Compound & Symmetry & System & Functional & Remark & Result \\
\hline
Sr4Ca6Se5N10 & R-3m & - & ML-r²SCAN & - & net magnetization 0.000 μB per atom \\
SNAS (Sr3Al3NbSi2O14) & - & - & ML-r2SCAN+U shifted to the HSE06 gap & - & Abbe number Vd 46.3 \\
tetragonal intermetallic MgCu2Zn4 & I4/mmm, No. 139 & - & ML-r²SCAN & - & DFT+SOC formation energy -0.09 eV per atom \\
amorphous Te72Nb15Ti13 oxide & - & - & ML-r2SCAN+rVV10 & a learned potential made the glass & ⟨CN_cation⟩ 4.47 \\
trigonal HfZrCS & P-3m1, No. 164 & - & ML-r²SCAN & - & lowest bulk plasmon energy 21.0 eV \\
tetragonal intermetallic FeCo12Zn3 & P4/mmm, No. 123 & - & ML-r²SCAN & - & degree of spin polarization of the current 70 % \\
monoclinic intermetallic Sc2Mn3Cu9Sn12 & P2/m, No. 10 & - & ML-r²SCAN & - & degree of spin polarization of the current 17 % \\
trigonal CaAg2(CS3)2 & P-3, No. 147 & - & ML-r²SCAN & - & Eg (r2SCAN, no SOC) 2.15 eV \\
BaMnSe4 & P21/c & - & ML-r2SCAN+U & - & electron DOS effective mass 2.16 m₀ \\
tetragonal intermetallic BaPd2Au2 & P4/nbm, No. 125 & - & ML-r²SCAN & - & second-order elastic constant C12 71 GPa \\
monoclinic NiO(OH) & P21/c, No. 14 & - & ML-r2SCAN+U shifted to the HSE06 gap & - & static electronic birefringence 0.257 \\
tetragonal tantalum nickel oxide TaNi8O4 & I4/mmm, No. 139 & - & ML-r²SCAN & - & D(EF) 0.468 per eV per atom \\
RbScSb & I4/mmm & - & ML-r2SCAN+rVV10 & - & Debye temperature 182 K \\
BaAuIn & Fddd & - & ML-r²SCAN & - & longitudinal wave speed cL 2.69 km s⁻¹ \\
LaGdSi2O7 & Cmce & at 300 K & ML-r²SCAN & - & heat-capacity-weighted phonon–phonon linewidth in per cent of frequency 1.92 \\
tetragonal intermetallic Ba4CuGa3 & P4/mmm, No. 123 & - & ML-r²SCAN & - & luminous transmittance of a 10 nm thick film 34.8 % \\
monoclinic vanadium manganese boride VMn3B4 & Pm, No. 6 & - & ML-r²SCAN & - & Fermi-level spin polarization 2 % \\
CaIn2Ga2RhO8 & I41/a & - & ML-r2SCAN+U & - & E 151 GPa \\
rhombohedral intermetallic Ac2Sr2Ag15 & R-3m, No. 166 & - & ML-r²SCAN & - & net magnetization 0.000 μB per atom \\
orthorhombic Zr3PdAu2Ga2In & Amm2, No. 38 & - & ML-r²SCAN & - & E_coh per atom 4.68 eV per atom \\
α-V3S & - & - & ML-r²SCAN & - & reflectivity at the dip 57.1 % \\
triclinic K6Nb6VCu3O18 & P1, No. 1 & - & ML-r2SCAN+U & - & volume magnetization μ0M 0.019 T \\
orthorhombic intermetallic Mg6Ga5Bi & Cmmm, No. 65 & - & ML-r²SCAN & - & plasmonic figure of merit −ε′/ε″ at 633 nm 1.03 \\
Sc2Ag2Se3S & Cm & - & ML-r²SCAN & - & vibrational contribution to the free energy at 600 K -191 meV atom⁻¹ \\